Estimates, from a fitted model

Columns: ML-estimated band gap energy [eV]; ML-estimated Debye temperature θ_D [kelvins]
Ta₀.₁Zr₀.₅N₀.₉Se₁.₅: 1.32 220
Sr₃Y₃Cr₃Hg₂S₁₄: 1.60 270
SiH₄OBr: 5.85 210
Ba₈Al₁₀B₁₁.₇₆N₀.₂₄O₄₁: 5.31 390
DyNbSiO₆: 4.17 500
As₂BaBe₂: 0.94 350
AgAl0.99In0.01Te2: 2.20 180
Ni2SbN3 (P63mc): 1.19 430
CdCrO₆Pb₂ (P2₁/c): 2.00 220
Ba₃Pt₂O₇: 1.91 280
Dy₄O₃S₄: 2.45 300
CrNa(PS3)2: 1.63 240
BiCl2CuO: 1.72 210
Te₀.₀₈BeS₀.₉₂ (F-43m): 3.83 610
LiBiSeO: 1.03 230
Al₀.₇₅Dy₀.₂₅HO₂: 6.67 660